Rough figures, taken from calculations and perturbed at random

C at a Ga site paired with substitutional Zn on the Ga sublattice in wurtzite GaN was studied in approximate HSE06, where its transition level for +1/0 relative to the VBM equals 0.68 eV.
Within approximate HSE06, Be on Ga's site next to a vacancy of Ga in CuAu-I ordered InGaAs2 (space group P-4m2) (an ordered alloy) (remark: Be_Ga–v_Ga can rearrange into a lower defect) is found to have a -2/-3 charge-state transition energy above the VBM of 0.72 eV.
Within approximate HSE06, a complex of aluminum in place of one lanthanum atom and aluminum substituting for lanthanum in hexagonal La2O3 (remark: some electrons of Al_La–Al_La(-2) may be the host's own) is found to have a 0/-2 thermodynamic level (from VBM) of 5.23 eV.
Within approximate HSE06, Cd on Ga's site next to a vacancy of P in zinc-blende GaP is found to have a transition level for 0/-1 relative to the VBM of 1.55 eV.
Ca on the Ga site paired with substitutional In on the Ga sublattice in β-Ga2O3 was studied in approximate HSE06, where its ε(0/-1) referenced to the valence band edge equals 0.7 eV.
Within approximate HSE06, lanthanum at a hafnium site next to a Ta_Hf substitution in monoclinic HfO2 (remark: the host may rearrange around La_Hf–Ta_Hf(+2)) is found to have a ε(+2/+1) − E_V of 0.26 eV.
A nearest-neighbor pair of interstitial O and substitutional Ga on the Si sublattice in 4H-SiC was studied in approximate HSE06, where its +1/0 ionization level above the VBM equals 0.7 eV.
A nearest-neighbor pair of carbon at a silicon site and an aluminum atom occupying a silicon site in alpha-quartz SiO2 was studied in approximate HSE06, where its transition level above valence band (0/-1) equals 1.86 eV.
A N interstitial beside a H atom at an interstitial site in 2H-AlN was studied in approximate HSE06, where its +1/0 charge-state transition energy above the VBM equals 1.83 eV.
Within approximate HSE06, the C_O-F_O complex in alpha-Al2O3 (remark: C_O–F_O(+4) may not be converged) is found to have a +4/+3 thermodynamic level (from VBM) of 1.53 eV.
Within approximate HSE06, the 1NN complex of an empty B lattice site with the Be-on-B substitution in bulk hexagonal BN (remark: Be_B–v_B(-3) may not be converged; Be_B–v_B can rearrange into a lower defect) is found to have a -2/-3 thermodynamic level (from VBM) of 4.81 eV.
Within approximate HSE06, C on O's site next to Mg on In's site in bixbyite In2O3 (remark: C_O–Mg_In(+5) may not be converged; C_O–Mg_In(+3) has rearranged away from the named sites) is found to have a transition level above valence band (+5/+3) of 2.62 eV.
Within approximate HSE06, the first-neighbour pair formed by B at a site normally held by Si and one Hf atom in place of a host Si atom in β-Si3N4 (remark: some electrons of B_Si–Hf_Si(-2) may be the host's own; some electrons of B_Si–Hf_Si(-3) may be the host's own) is found to have a -2/-3 thermodynamic level (from VBM) of 5.36 eV.
The La_Hf-Si_Hf pair in Hf0.5Zr0.5O2 in hafnia's polar orthorhombic form, with Hf and Zr in alternate (001) planes was studied in approximate HSE06 (remark: the host may rearrange around La_Hf–Si_Hf(+1)), where its transition level above valence band (+1/0) equals 0.64 eV.
Cd substituting for In adjacent to P occupying one In site in zinc-blende InP (space group F-43m) was studied in approximate HSE06, where its transition level above valence band (0/-1) equals 1.38 eV.
Within approximate HSE06, a nearest-neighbor pair of a N_O substitution and substitutional Al on the Si sublattice in zircon, ZrSiO4 (remark: Al_Si–N_O(+4) has rearranged away from the named sites) is found to have a transition level above valence band (+4/+3) of 1.61 eV.